Estimates, from a fitted model

# ML-estimated Vickers hardness [HV]; ML-estimated polycrystalline bulk modulus [gigapascals]; ML-estimated melting point [K]; ML-estimated atomic volume [Å³]; ML-estimated Debye temperature Θ_D [kelvin]
Ru0.89Tc0.08Ir0.03As1.92P0.08: 1060 160 1523 16.61 432
WAsS: 725 120 1657 17.27 326
TmVB4: 2212 220 2574 9.76 792
VTiSiAlIr: 931 180 1836 14.31 407
Cu2ZnTiS4: 362 75 1309 19.01 302
Sr2AlCrO5: 935 130 2222 12.95 493
Sm4SiC4 (P6_3mc): 720 110 1952 17.39 359
PrMg2Zn9: 506 73 1116 17.11 344